A fitted model's guesses for known or invented materials (not simulated directly):

When BaO2 (001) [I4/mmm]/FeS2 (100) [Pa-3] is calculated with ML-r2SCAN+rVV10 with HSE06 band edges, the valence offset (film less substrate) is 0.40 eV.

When HfZrO4 (101) [P-1] [baddeleyite (-101)]/BaS (100) [Fm-3m], fit 2 is calculated with ML-r2SCAN+rVV10 with HSE06 band edges, the valence offset (film less substrate) is -1.59 eV.

We ran ML-r2SCAN+rVV10 with HSE06 band edges on CaSnO3 (010) [Pnma]/BaP2O6 (10-12) [P-31m] and found that its valence offset (film less substrate) is 0.73 eV.

When MgTi2O5 (001) [Cmcm]/Gd3BiO3 (001) [C2/m] is calculated with ML-r2SCAN+rVV10 with HSE06 band edges (remark: 4f levels left out), the valence offset (film less substrate) is -4.59 eV.

When CdSe (0001)A [P63mc]/ScAlO3 (100) [Pnma] is calculated with ML-r2SCAN+rVV10 with HSE06 band edges, the valence offset (film less substrate) is 2.61 eV.

We ran ML-r2SCAN+rVV10 with HSE06 band edges on Ima2 Ca2Ga2O5(010) on I4mm Pb2ZrTiO6(100) [perovskite (110)] and found that its valence offset (film less substrate) is -0.39 eV.

We ran ML-r2SCAN+rVV10 with HSE06 band edges on CrCl3 (0001) [R-3]/AgAlS2 (101) [I-42d] and found that its valence offset (film less substrate) is -1.94 eV.

We ran ML-r2SCAN+rVV10 with HSE06 band edges on P-3m1 MgO2H2(0001) on P31c Si3N4(10-10) and found that its valence offset (film less substrate) is -2.69 eV.

We ran ML-r2SCAN+rVV10 with HSE06 band edges on BaO (100) [Fm-3m]/MgGeAs2 (001) [I-42d] and found that its valence offset (film less substrate) is -1.49 eV.

We ran ML-r2SCAN+rVV10 with HSE06 band edges on NaBr (100) [Fm-3m]/TeO2 (100) [P41212] and found that its valence offset (film less substrate) is 0.29 eV.

When AgBr (100) [Fm-3m]/NaBr (100) [Fm-3m] is calculated with ML-r2SCAN+rVV10 with HSE06 band edges, the valence offset (film less substrate) is 1.64 eV.

We ran ML-r2SCAN+rVV10 with HSE06 band edges on Pm-3m Rb3AuO(110) on I4/mmm Na2HgO2(110) and found that its valence offset (film less substrate) is 2.07 eV.

When AgBr (111) [Fm-3m]/Ba3SiO5 (112) [I4/mcm] is calculated with ML-r2SCAN+rVV10 with HSE06 band edges, the valence offset (film less substrate) is -0.66 eV.

When F-43m BeTe(110) on Fm-3m Ba2MgWO6(110), fit 2 is calculated with ML-r2SCAN+rVV10 with HSE06 band edges, the valence offset (film less substrate) is 3.30 eV.

We ran ML-r2SCAN+rVV10 with HSE06 band edges on NaLuS2 (10-14) [R-3m]/WSe2 (0001) [P63/mmc], fit 2 and found that its valence offset (film less substrate) is -0.61 eV.

We ran ML-r2SCAN+rVV10 with HSE06 band edges on C2/c LaNbO4(22-1) on Pna21 CdP2(100) and found that its valence offset (film less substrate) is -3.01 eV.

We ran ML-r2SCAN+rVV10 with HSE06 band edges on InGa3N4 (010) [Cm] [wurtzite (11-20)]/Bi2GeO5 (110) [Cmc21] and found that its valence offset (film less substrate) is 1.28 eV.

When GaS (0001) [P63/mmc]/CuGaO2 (11-20) [R-3m] is calculated with ML-r2SCAN+rVV10 with HSE06 band edges, the valence offset (film less substrate) is -0.91 eV.

We ran ML-r2SCAN+rVV10 with HSE06 band edges on C2/c Nb2O5(001) on Fd-3m ZnAl2O4(110) and found that its valence offset (film less substrate) is -0.29 eV.

We ran ML-r2SCAN+rVV10 with HSE06 band edges on SrCl2 (110) [Fm-3m]/BaAgP (10-12) [P63/mmc] and found that its valence offset (film less substrate) is -4.70 eV.

We ran ML-r2SCAN+rVV10 with HSE06 band edges on SrNiF6 (10-10) [R-3m]/BaTiO3 (110) [P4mm] and found that its valence offset (film less substrate) is -2.92 eV.

We ran ML-r2SCAN+rVV10 with HSE06 band edges on MgF2 (100) [P42/mnm]/PtAs2 (110) [Pa-3], fit 2 and found that its valence offset (film less substrate) is -5.96 eV.

We ran ML-r2SCAN+rVV10 with HSE06 band edges on CdSe (110) [F-43m]/ZrO2 (110) [Fm-3m] and found that its valence offset (film less substrate) is 1.83 eV.

When MgO (100) [Fm-3m]/CaH2 (001) [Pnma] is calculated with ML-r2SCAN+rVV10 with HSE06 band edges, the valence offset (film less substrate) is -1.00 eV.